Neural-network predictions for known or invented materials:

We ran ML-HSE06 + SOC on Si0.4375Ge0.53125Sn0.03125/Ge on Ge(110) (remark: this method failed a lab check) and found that its valence band discontinuity ΔE_v (positive if higher in the first layer) is -0.25 eV.

When the AlAs0.375P0.625–AlAs0.6875P0.3125 heterointerface, strained to GaAs (001) is calculated with ML-HSE06 + SOC (remark: this method failed a lab check), the valence band discontinuity ΔE_v (positive if higher in the first layer) is -0.10 eV.

When AlAs0.5Sb0.5/AlAs on InAs(001) is calculated with ML-HSE06 + SOC (remark: this method failed a lab check), the valence band discontinuity ΔE_v (positive if higher in the first layer) is 0.23 eV.

When the Al0.5Ga0.5As0.125Sb0.875–GaSb heterointerface, strained to GaSb (001) is calculated with ML-HSE06 + SOC (remark: this method failed a lab check), the valence band discontinuity ΔE_v (positive if higher in the first layer) is -0.28 eV.

We ran ML-HSE06 + SOC on the Al0.25Ga0.75Sb–In0.0625Al0.9375As heterointerface, strained to GaAs0.4375Sb0.5625 (001) (remark: this method failed a lab check) and found that its valence band discontinuity ΔE_v (positive if higher in the first layer) is 1.11 eV.

We ran ML-HSE06 + SOC on the In0.6875Ga0.3125As0.5P0.5–GaAs0.75Sb0.25 heterointerface, strained to InP (001) (remark: this method failed a lab check) and found that its valence band discontinuity ΔE_v (positive if higher in the first layer) is -0.48 eV.

We ran ML-HSE06 + SOC on the Al0.6875Ga0.3125As–Si0.53125Ge0.46875 heterointerface, strained to Ge (110) (remark: this method failed a lab check) and found that its valence band discontinuity ΔE_v (positive if higher in the first layer) is -0.64 eV.

When the ZnS0.1875Se0.8125–In0.125Al0.3125Ga0.5625As0.6875P0.3125 heterointerface, strained to Al0.375Ga0.625As (001) is calculated with ML-HSE06 + SOC (remark: this method failed a lab check), the valence band discontinuity ΔE_v (positive if higher in the first layer) is -0.72 eV.

When the In0.125Al0.625Ga0.25As0.5Sb0.5–InAs0.625P0.375 heterointerface, strained to AlAs0.71Sb0.29 (110) is calculated with ML-HSE06 + SOC (remark: this method failed a lab check), the valence band discontinuity ΔE_v (positive if higher in the first layer) is 0.21 eV.

We ran ML-HSE06 + SOC on the GaAs0.3125Sb0.6875–Al0.375Ga0.625As0.125Sb0.875 heterointerface, strained to InAs0.625P0.375 (001) (remark: this method failed a lab check) and found that its valence band discontinuity ΔE_v (positive if higher in the first layer) is 0.06 eV.

We ran ML-HSE06 + SOC on the AlAs0.5625Sb0.4375–InP heterointerface, strained to GaAs (001) (remark: this method failed a lab check) and found that its valence band discontinuity ΔE_v (positive if higher in the first layer) is 0.49 eV.

We ran ML-HSE06 + SOC on Si0.9375Ge0.0625/Si on Si0.5Ge0.5(001) (remark: this method failed a lab check) and found that its valence band discontinuity ΔE_v (positive if higher in the first layer) is 0.03 eV.